At the ML-DFT-PBEsol level, Y2MnO5 (space group C2/m, no. 12) shows a bulk modulus of 160 GPa.